Estimated by a model fitted to DFT

compound & functional & remark & result \\
\hline
I-42d AgGaS₂ (101)/P-3m1 MgO₂H₂ (0001) interface & ML-r2SCAN+rVV10 & - & interface separation energy 0.27 J/m² \\
CuZn (110) on wolframite-structured ZnWO₄ (010) & ML-r2SCAN+rVV10 & this method failed a lab check: a work of adhesion's change between two substrates & work of interfacial separation per unit area 0.67 J/m² \\
Cmcm Nb₂B₃ (010)/P-42₁m BaS₃ (001) interface & ML-r2SCAN+rVV10 & this method failed a lab check: work of separation & interface separation energy 2.94 J/m² \\
Pm-3m ScAl₃ (100)/Fd-3m LaPt₂ (111) interface & ML-r2SCAN+rVV10 & - & interface separation energy 2.93 J/m² \\
P6₃/mmc RhTe (10-10)/Fm-3m CaSe (100) interface & ML-r2SCAN+rVV10 & this method failed a lab check: work of separation & interface separation energy 0.3 J/m² \\
Cmcm NiB (111)/P6₃/mmc MnSb (10-10) interface & ML-r2SCAN+rVV10 & - & interface separation energy 1.91 J/m² \\
Pm-3m LuMg (110)/Cc Ga₂Se₃ (010) interface & ML-r2SCAN+rVV10 & this method failed a lab check: work of separation & interface separation energy 2.18 J/m² \\
Fm-3m Pt (110)/P6₃/mmc RhTe (10-10) interface & ML-r2SCAN+rVV10 & - & interface separation energy 2.48 J/m² \\
Ta (110) on orthorhombic perovskite-structured LaGaO₃ (120) & ML-r2SCAN+rVV10 & this method failed a lab check: a work of adhesion's change between two substrates & work of interfacial separation per unit area 2.61 J/m² \\
P-1 In4Sn3O12(001) on P-3m1 La2O3(01-11) & ML-r2SCAN+rVV10 & - & interface separation energy 1.44 J/m² \\
Pt (001) on C-terminated antiperovskite-structured Ti₃AlC (001) & ML-r2SCAN+rVV10 & this method has passed no lab check, and failed one on pairs that react & work of interfacial separation per unit area 4.78 J/m² \\
Pm-3m NbO (110)/Fm-3m Fe₃Al (100) interface & ML-r2SCAN+rVV10 & - & interface separation energy 3.14 J/m² \\
Pnma SrNbO₃ (010)/F-43m GaP (110) interface & ML-r2SCAN+rVV10 & this method failed a lab check: work of separation & interface separation energy 1.22 J/m² \\
Pmmn CuTe (001)/P-31m Li₂ZrF₆ (10-11) interface & ML-r2SCAN+rVV10 & this method failed a lab check: work of separation & interface separation energy 0.16 J/m² \\
P6₃/mmc Hf (0001)/Cmcm CaAg (010) interface & ML-r2SCAN+rVV10 & - & interface separation energy 1.95 J/m² \\
P63/mmc Ru(10-10) on Pm-3m RuAl(100) & ML-r2SCAN+rVV10 & - & interface separation energy 5.46 J/m² \\
Ce (001) on Si₃N₄ (10−10) (α-silicon nitride type) & ML-r2SCAN+rVV10 & this method failed its lab check & work of interfacial separation per unit area 3.2 J/m² \\
P63/mmc Co(10-11) on Fm-3m GeTe(100) & ML-r2SCAN+rVV10 & this method failed a lab check: work of separation & interface separation energy 2.21 J/m² \\
R-3m Ba3V2O8(01-12) on Fm-3m KF(100) & ML-r2SCAN+rVV10 & - & interface separation energy 0.4 J/m² \\
Fm-3m Cu (111)/Fd-3m Pd₁₃Te₃ (111) interface & ML-r2SCAN+rVV10 & - & interface separation energy 2.91 J/m² \\
Im-3m Na (100)/Fm-3m LaN (100) interface & ML-r2SCAN+rVV10 & this method failed a lab check: work of separation & interface separation energy 0.4 J/m² \\
Pm-3m NiAl(110) on F-43m ZnSe(110) & ML-r2SCAN+rVV10 & this method failed a lab check: work of separation & interface separation energy 0.93 J/m² \\
I4/m Ti₅Se₄ (110)/Pnma MgB₄ (001) interface & ML-r2SCAN+rVV10 & this method failed a lab check: work of separation & interface separation energy 1.43 J/m² \\
TiN (001) on Sr-terminated cubic perovskite-structured SrVO₃ (001) & ML-r2SCAN+rVV10 & this method has passed no lab check, and failed one on pairs that react & work of interfacial separation per unit area 0.93 J/m² \\
Re (0001) on CuAl2-structured Ta₂Si (101) & ML-r2SCAN+rVV10 & this method has passed no lab check, and failed one on pairs that react & work of interfacial separation per unit area 4.94 J/m² \\
Fm-3m BaTe(100) on Pm-3m CsPbCl3(100) & ML-r2SCAN+rVV10 & - & interface separation energy 0.47 J/m² \\
Pnma PdGe (101)/Pm-3m YZn (100) interface & ML-r2SCAN+rVV10 & - & interface separation energy 3.12 J/m² \\
I-42m Cu₂CdSnS₄ (001)/I4/mmm Sr₄As₂O (001) interface & ML-r2SCAN+rVV10 & - & interface separation energy 0.95 J/m² \\
Pm-3n W (100)/P6/mmm YB₂ (11-20) interface & ML-r2SCAN+rVV10 & - & interface separation energy 3.99 J/m² \\
Fm-3m ZrN (100)/I4/mcm V₅Si₃ (100) interface & ML-r2SCAN+rVV10 & - & interface separation energy 4.85 J/m² \\
Cmcm TiSi₂ (010)/Cmcm InPO₄ (010) interface & ML-r2SCAN+rVV10 & this method failed a lab check: work of separation & interface separation energy 2.01 J/m² \\
Fm-3m TiC (100)/R-3m Sb₂Te₃ (0001) interface & ML-r2SCAN+rVV10 & this method failed a lab check: work of separation & interface separation energy 0.46 J/m² \\